Compound, Space group, Method, Effective mass of electrons [m0]
rhombohedral Bi₁₅GaZr₁₆O₅₆, R3̄m, ML-DFT (r2SCAN), 0.84